ML-HSE06 gives monoclinic O8P3Sr2 [C2/m] a high-frequency relative permittivity of 2.63.